Neural-network predictions for materials that may not exist (not calculations)

Compound; Theory; Remark; Result
cubic Li2Te (110)/cubic GaP (110) junction; ML-r2SCAN+rVV10 with HSE06 band edges; -; valence band offset Ev(Li2Te) − Ev(GaP) -0.5 eV
cubic KZnF3 (110)/cubic SrTiO3 (100) junction, fit 3; ML-r2SCAN+rVV10 with HSE06 band edges; -; valence band offset Ev(KZnF3) − Ev(SrTiO3) -2.0 eV
rhombohedral LaAlO3 (01-12)/orthorhombic Al2TiO5 (010) junction; ML-r2SCAN+rVV10 with HSE06 band edges; -; valence band offset Ev(LaAlO3) − Ev(Al2TiO5) 1.3 eV
rhombohedral Ga2O3 (10-11)/tetragonal NiSi3P4 (100) junction, fit 2; ML-r2SCAN+rVV10 with HSE06 band edges; -; valence band offset Ev(Ga2O3) − Ev(NiSi3P4) -3.9 eV
tetragonal HgCdTe2 (100) [zincblende (110)]/cubic PbS (100) junction; ML-r2SCAN+rVV10 with HSE06 band edges; -; valence band offset Ev(HgCdTe2) − Ev(PbS) -0.1 eV
Cmcm Sr3Sn2O7(100) on Fm-3m Rb2O(110); ML-r2SCAN+rVV10 with HSE06 band edges; -; valence band offset Ev(Sr3Sn2O7) − Ev(Rb2O) -1.7 eV
cubic ZrO2 (110)/cubic BaSnO3 (100) junction, fit 3; ML-r2SCAN+rVV10 with HSE06 band edges; -; valence band offset Ev(ZrO2) − Ev(BaSnO3) 0.1 eV
trigonal CaMg2Bi2 (0001)/cubic SrTe (100) junction; ML-r2SCAN+rVV10 with HSE06 band edges; -; valence band offset Ev(CaMg2Bi2) − Ev(SrTe) 1.8 eV
rhombohedral KDyS2 (0001)/hexagonal Si3N4 (10-10) junction, fit 2; ML-r2SCAN+rVV10 with HSE06 band edges; 4f levels left out; valence band offset Ev(KDyS2) − Ev(Si3N4) 2.2 eV
cubic MgO (100)/cubic CsPbBr3 (100) junction, fit 2; ML-r2SCAN+rVV10 with HSE06 band edges; -; valence band offset Ev(MgO) − Ev(CsPbBr3) -1.2 eV
tetragonal PbTiO3 (100)/tetragonal ZnF2 (110) junction; ML-r2SCAN+rVV10 with HSE06 band edges; -; valence band offset Ev(PbTiO3) − Ev(ZnF2) 2.9 eV
tetragonal BaO2 (001)/orthorhombic Zn2PN3 (100) junction; ML-r2SCAN+rVV10 with HSE06 band edges; -; valence band offset Ev(BaO2) − Ev(Zn2PN3) -0.8 eV